Within ML-DFT-r2SCAN, tetragonal Nb4ReN2 (space group I4/mmm, tetragonal) is found to have a resistivity at 300 K of 29.0 μΩ cm.
rhombohedral InAgOsIF6 (space group R-3, rhombohedral) was studied in ML-r²SCAN+rVV10, where its hole mass equals 7.0 m_e.
Within ML-r²SCAN+U, Sn5CoO6 (space group C2/m) is found to have an electron effective mass of 0.50 m_e.
hexagonal Zr3W6Se13 (space group P6_3/m, hexagonal) was studied in ML-r²SCAN+rVV10, where its bulk modulus equals 67 GPa.
the InGaAs (In fraction 0.125)–In0.3125Ga0.6875As0.9375P0.0625 heterointerface, strained to GaAs (001) was studied in ML-HSE06 + spin-orbit coupling (remark: this method failed a lab check), where its hole barrier from the first layer into the second equals -0.05 eV.
Within ML-DFT-r2SCAN, the (102) surface plane of tetragonal calcium silicon nitride (space group I-42d, tetragonal) (from the bulk band edges) is found to have an ionization potential of 4.60 eV.
C22H8F14N2O4 (space group P-1) was studied in ML-r²SCAN+rVV10, where its hole mass equals 8.3 m_e.
Within ML-r²SCAN+rVV10, glassy C-Fe-In (26 at.% Fe and 10 at.% In, balance C, 2.476 g/cm3) (remark: a learned potential made the glass) is found to have a formation energy of 0.50 eV/atom.
Nickel substituting for cadmium (Ni_Cd) in monoclinic CuCd2AlS4 (space group Cc, monoclinic) was studied in ML-DFT-HSE06 (remark: further charges may be stable), where its transition level above valence band (0/-1) equals 1.51 eV.
amorphous Hf85Sc15 oxynitride with 48% N was studied in ML-r²SCAN+rVV10 (remark: a learned potential made the glass), where its formation energy equals -2.75 eV/atom.
glassy GaSiBON (18.3 at.% Ga, 17.1 at.% Si, 2.7 at.% B, 54.5 at.% O and 7.4 at.% N) was studied in ML-DFT-r2SCAN (remark: a learned potential made the glass), where its static dielectric constant equals 7.31.
Within ML-DFT-r2SCAN, orthorhombic SrCu (space group Cmcm, orthorhombic) is found to have a plasma frequency of 4.26 eV.
Within ML-r²SCAN+rVV10 with HSE06 band edges, the Ca3PN(110) (Pm-3m)/Co3O4(110) (Fd-3m) interface is found to have a valence offset (film less substrate) of 1.77 eV.
As dissolved in Ru at 600 K was studied in ML-DFT-r2SCAN, where its free energy of segregation to grain boundaries equals -0.95 eV.
Within ML-r²SCANh, KAsN2 (space group P-1) is found to have a formation energy of -0.12 eV/atom.
glassy zirconium hafnium aluminum oxide (Hf/(Zr+Hf+Al) = 0.29, Al/(Zr+Hf+Al) = 0.07) was studied in ML-DFT-r2SCAN (remark: a learned potential made the glass), where its static dielectric constant equals 21.6.
monoclinic Ac4AsBiSe2 (space group P2/m, monoclinic) was studied in ML-r²SCAN+rVV10, where its shear modulus equals 34.5 GPa.
Within ML-r²SCAN+rVV10 with HSE06 band edges, Fm-3m BaF2(111) on Amm2 BaTiO3(010) is found to have a valence offset (film less substrate) of -2.86 eV.
Within ML-DFT-r2SCAN, the Ba–Gd antisite pair in orthorhombic BaGd2O4 (space group Pnma, orthorhombic) (charge: 0) is found to have an energy to exchange two nearby atoms of 1.94 eV.
the Hg0.3125Zn0.6875S0.625Se0.375–Al0.4375Ga0.5625As0.5Sb0.5 heterointerface, strained to Zn0.9375Cd0.0625Se (001) was studied in ML-HSE06 + spin-orbit coupling (remark: this method failed a lab check), where its electron barrier from the first layer into the second equals 0.82 eV.
Within ML-DFT-r2SCAN, monoclinic Li2Ni23O24 (space group P2/m, monoclinic) is found to have an electron effective mass of 2.12 m_e.
1L WSe2 contacted by NbC(100) was studied in ML-r²SCAN+rVV10 with HSE06 band edges (remark: this method failed a lab check), where its electron barrier equals 0.35 eV.
Hydrogen substituting for oxygen (H_O) in orthorhombic dimagnesium silicate (space group Imma, orthorhombic) was studied in ML-r²SCAN with HSE06 band edges (remark: further charges may be stable), where its transition level above valence band (+1/0) equals 5.33 eV.
Within ML-r²SCAN+rVV10 with HSE06 band edges, the Ta(110)/Na2O(110) (antifluorite structure) interface is found to have an electron barrier of -0.07 eV.
CuGa2O4 (space group I41/amd) was studied in ML-DFT-HSE06, where its electronic permittivity equals 4.08.
Within ML-DFT-r2SCAN, hexagonal Al7B18 (space group P6/mmm, hexagonal) is found to have a plasma frequency of 5.56 eV.
Within ML-DFT-r2SCAN, a neutral silicon-site vacancy (v_Si) in monoclinic vanadium disilicide (space group P2/m, monoclinic) (Si-rich) is found to have a formation energy of 2.05 eV.
Within ML-r²SCAN+rVV10 with HSE06 band edges, I-42m Ag2BaGeS4(001) on Amm2 BaTiO3(100), fit 2 is found to have a valence offset (film less substrate) of 2.45 eV.
Within ML-DFT-r2SCAN, the (001) surface plane of monoclinic Sc4Nb6C9 (space group C2/m, monoclinic) is found to have a surface energy of 2.08 J/m2.
Within ML-r²SCAN+rVV10, the Cr(110)/Re-terminated ReB2(0001) (rhenium diboride structure) interface (remark: this method failed a lab check) is found to have a work of separation of 5.10 J/m².
Within ML-DFT-r2SCAN, the Ge–Zr antisite pair in orthorhombic zirconium digermanide (space group Cmcm, orthorhombic) (charge: 0) is found to have an energy to exchange two nearby atoms of 3.40 eV.
Within ML-HSE06 with spin-orbit coupling where it matters, over all directions, double perovskite Sr2CaTeO6 is found to have an electron effective mass of 0.53 m_e.